Approximate values from a learned model.

triclinic C18H16CdBr14O2 (P-1, no. 2), (010) facet, from the bulk band edges by ML-HSE06 → ionization potential 6.45 eV
rhombohedral MgPdO3 (magnesium palladium oxide) (R-3, no. 148), (01-12) facet, from the bulk band edges by ML-r²SCAN+U → ionization potential 6.53 eV
rhombohedral Ca3ReN3 (calcium rhenium nitride) (R-3, no. 148), (10-11) facet, from the bulk band edges by ML-HSE06 → ionization potential 2.61 eV
tetragonal Mo6As2Pb3O17 (P4/mmm, no. 123), (214) facet, from the bulk band edges by ML-r²SCAN → ionization potential 5.29 eV
tetragonal K4H16Cl15F5 (I41/a, no. 88), (001) facet, from the bulk band edges by ML-r²SCAN+rVV10 → ionization potential 7.59 eV
anti-Ruddlesden-Popper Ca4P2O, (107) facet, from the bulk band edges by ML-HSE06 → ionization potential 2.81 eV
orthorhombic Ag2SiTe2S (Cmc21, no. 36), (100) facet, from the bulk band edges by ML-r²SCAN+rVV10 → ionization potential 5.03 eV
orthorhombic B5C2 (Aea2, no. 41), (100) facet, from the bulk band edges by ML-HSE06 → ionization potential 6.28 eV